Properties predicted by machine learning for known or invented materials:

When the v$_{O}$ defect in C$_{10}$H$_{13}$N$_3$O$_3$ (No. 4) is calculated with ML-DD-RSH-CAM (remark: further charges may be stable), the acceptor ionization energy (-/0) is 5.0 eV.
When the In$_{S}$ defect in sinnerite (Cu$_6$As$_4$S$_9$) is calculated with ML-r2SCAN with HSE06 band edges (remark: further charges may be stable), the acceptor ionization energy (-/0) is 0.4 eV.
We ran ML-HSE06 on the N$_{O}$ defect in CaBi$_2$B$_4$O$_{10}$ (No. 14) (remark: further charges may be stable) and found that its acceptor ionization energy (-/0) is 1.7 eV.
We ran ML-HSE06 on the Ni$_{Zr}$ defect in Zr$_2$WO$_4$(PO$_4$)$_2$ (No. 60) (remark: further charges may be stable) and found that its acceptor ionization energy (-/0) is 0.8 eV.
When the v$_{Sc}$ defect in ordered Sc$_{0.2}$Ga$_{0.8}$N (No. 31) is calculated with ML-HSE06 (remark: further charges may be stable), the acceptor ionization energy (-/0) is 1.8 eV.
We ran ML-DD-RSH-CAM on the Zr$_{La}$ defect in LaMg$_3$Bi$_3$ (No. 148) (remark: further charges may be stable) and found that its acceptor ionization energy (-/0) is 0.9 eV.
When the Hg$_{Al}$ defect in AgHg$_2$AlSe$_4$ (No. 121) is calculated with ML-r2SCAN+rVV10 with HSE06 band edges (remark: further charges may be stable), the acceptor ionization energy (-/0) is 0.2 eV.
We ran ML-r2SCAN with HSE06 band edges on Si on Al's site in Ca2Al2O5 (Fmmm) (remark: further charges may be stable) and found that its acceptor ionization energy (-/0) is 4.9 eV.
When Mg on Zn's site in CdZn4Se5 (I-4m2) is calculated with ML-HSE06 (remark: further charges may be stable), the acceptor ionization energy (-/0) is 2.7 eV.
We ran ML-r2SCAN with HSE06 band edges on Li on Sr's site in SrCaZnP2 (Cmc21) (remark: further charges may be stable) and found that its acceptor ionization energy (-/0) is 0.0 eV.
We ran ML-HSE06 on the N$_{S}$ defect in SbPS$_4$ (No. 2) (remark: further charges may be stable) and found that its acceptor ionization energy (-/0) is 0.5 eV.
When interstitial Al in Rb3AlCl6 (Pna21) is calculated with ML-HSE06 (remark: further charges may be stable), the acceptor ionization energy (-/0) is 4.8 eV.
When the S$_{F}$ defect in Al$_2$Ca(BO$_3$)$_2$F$_2$ (No. 141) is calculated with ML-r2SCAN with HSE06 band edges (remark: further charges may be stable), the acceptor ionization energy (-/0) is 3.3 eV.
We ran ML-r2SCAN+rVV10 with HSE06 band edges on the Ag$_{P}$ defect in AsP$_5$ (No. 8) (remark: further charges may be stable) and found that its acceptor ionization energy (-/0) is 0.2 eV.
When the Nb$_{La}$ defect in Fr$_3$La(PO$_4$)$_2$ (No. 4) is calculated with ML-HSE06 (remark: further charges may be stable), the acceptor ionization energy (-/0) is 5.3 eV.
We ran ML-r2SCAN+rVV10 with HSE06 band edges on the Nb$_{Ti}$ defect in NiTiGeO$_5$ (No. 2) (remark: further charges may be stable) and found that its acceptor ionization energy (-/0) is 4.0 eV.
When the P$_{S}$ defect in CuAlHfS$_4$ (No. 74) is calculated with ML-r2SCAN+rVV10 with HSE06 band edges (remark: further charges may be stable), the acceptor ionization energy (-/0) is 0.3 eV.
When the Zn$_{Si}$ defect in wurtz-stannite Cu$_2$HgSiS$_4$ is calculated with ML-r2SCAN with HSE06 band edges (remark: further charges may be stable), the acceptor ionization energy (-/0) is 0.2 eV.
When the F$_{O}$ defect in Li$_2$O$_2$ (No. 189) is calculated with ML-r2SCAN with HSE06 band edges (remark: further charges may be stable), the acceptor ionization energy (-/0) is 1.6 eV.
We ran ML-DD-RSH-CAM on the Si$_{Sb}$ defect in SrAl$_2$Sb$_2$O$_7$ (No. 155) (remark: further charges may be stable) and found that its acceptor ionization energy (-/0) is 4.3 eV.
When Te vacancy in AgCuInGaTe4 (I-4) is calculated with ML-DD-RSH-CAM (remark: further charges may be stable), the acceptor ionization energy (-/0) is 1.0 eV.
When the O$_{F}$ defect in ordered Ba$_{0.25}$Sr$_{0.75}$F$_2$ (No. 221) is calculated with ML-HSE06 (remark: further charges may be stable), the acceptor ionization energy (-/0) is 4.5 eV.
When the C$_{As}$ defect in As$_2$Se$_3$ (No. 14) is calculated with ML-HSE06 (remark: further charges may be stable), the acceptor ionization energy (-/0) is 0.7 eV.
We ran ML-r2SCAN+rVV10 with HSE06 band edges on Ti on Co's site in Al2Co2Ag4GeSe9 (P-4) (remark: further charges may be stable) and found that its acceptor ionization energy (-/0) is 1.6 eV.